Note: every value here is a machine-learned estimate of the named method's result; none was calculated or measured. Some random noise has been added.

ML-estimated r2SCAN puts the bulk-to-interface transfer energy (dopant energy at the best interface site minus that in the semiconductor) for N occupying one Si site at the interface of Si(110) with an overlayer of CoSi (FeSi type) (remark: an idealized interface) at -1.7 eV.
For a substitutional Te atom at the buried interface of amorphous Hf0.5Zr0.5O1.45N0.36-covered Si(001) (remark: an idealized interface; a learned potential made the glass), we find the ML-estimated r2SCAN segregation energy (dopant energy at the best interface site minus that inside the semiconductor) to be about -1.2 eV.
Q: What is the ML-estimated r2SCAN bulk-to-interface transfer energy (dopant energy at the best interface site minus that in the semiconductor) for an extra Ta atom between lattice sites at the junction of Pt2Si and SiGe(110) (remark: an idealized interface)? A: -2.4 eV.
If ML-estimated r2SCAN is used for an extra Na atom between lattice sites sitting between the amorphous Al0.6Ti0.4O1.7 film and the Si(001) surface (remark: an idealized interface; a learned potential made the glass), the resulting segregation energy (negative when the best interface site is more stable than a site inside the semiconductor) is -3.6 eV.
